compound & symmetry & theory & total magnetic moment per atom [μB per atom] \\
\hline
La2N3Na3 & P1 & ML-r2SCAN & 0.000 \\